Approximate values from a learned model for known or invented materials.

We ran ML-r²SCAN on Ga3Co10Au5 (space group P-6m2) and found that its E_form is 0.03 eV per atom. When ZnTe(001) covered by ZrZn2 is calculated with ML-r²SCAN, the interfacial energy γ is 0.50 J m-2. When GaSc4Sr6Y2Zn3 (space group No. 38) is calculated with ML-r²SCAN, the ħω_p is 1.52 eV. When B5Si2Ta10Th4Tm (space group No. 191) is calculated with ML-r²SCAN, the ħω_p is 3.18 eV. When ML SnSe on an Os(0001) electrode is calculated with ML-r²SCAN+rVV10 with HSE06 band edges (remark: this method failed a lab check), the n-type SBH is 0.72 eV. When the Sr-Pd-Ag-Bi compound Sr2Pd3AgBi4 (space group No. 115) is calculated with ML-r²SCAN+rVV10, the shear modulus of elasticity is 15.4 GPa. When GaP(110) covered by ScIr2 is calculated with ML-r²SCAN with HSE06 band edges (remark: this method failed a lab check), the n-type SBH is 1.04 eV. When N_Se in ordered ZnTe0.5Se0.5 (space group No. 122) is calculated with ML-HSE (remark: further charges may be stable), the acceptor ionization energy (1−/0) is 0.05 eV. We ran ML-r²SCAN+rVV10 on monolayer GaS on HfSiS and found that its rigid work of separation is 0.25 J m-2. We ran ML-r²SCAN on neutral V_O in K2N2O5S (space group No. 62) (at the O-rich extreme) and found that its ΔE_f is 1.82 eV. We ran ML-HSE06+SOC on Al0.125Ga0.875As0.8125P0.1875/InxGa1−xP (x = 0.5625), coherently strained to (001)-oriented InP (remark: this method failed a lab check) and found that its band offset VBM(Al0.125Ga0.875As0.8125P0.1875) − VBM(In0.5625Ga0.4375P) is 0.35 eV. When the (110) surface of gallium iron oxide Ga7FeO12 (space group No. 2) is calculated with an ML model of the study of adsorption in HSE06 (starting from r²SCAN's structures), the ΔE_ads(OH) at the HSE06 level is 2.05 eV.